* hexagonal YGa2(0001)/tetragonal MgSiAs2(001) stack: ML-r²SCAN+rVV10 (remark: this method failed a lab check) work of separation 2.58 J/m²
* SrSn6Cu6 (Immm): ML-DFT (r2SCAN) plasma frequency 5.00 eV
* intermetallic Mg4Sn5Pd8Ru2 (Cmmm, No. 65): ML-DFT (r2SCAN) plasma frequency 4.27 eV
* amorphous YSiON (26.7 at.% Y, 12.5 at.% Si, 52.3 at.% O and 8.5 at.% N): ML-DFT (r2SCAN) (remark: a learned potential made the glass) formation energy -3.23 eV/atom
* magnesium nitride (Ia-3, No. 206), interstitial magnesium (Mg(i)) diffusion, ion charge: 2, path: the easiest: ML-HSE06 on a learned potential's paths migration barrier 1.55 eV
* (150) Ba3O2Te surface (Cmcm, No. 63): ML-r²SCAN+rVV10 surface energy 0.55 J/m²
* amorphous lanthanum titanium hafnium tantalum oxide (La0.75Ti0.16Hf0.05Ta0.04O1.645): ML-r²SCAN+rVV10 (remark: a learned potential made the glass) Young's modulus 87 GPa
* amorphous As54Mg46 oxide: ML-DFT (r2SCAN) (remark: a learned potential made the glass) predicted gap with tail states 3.44 eV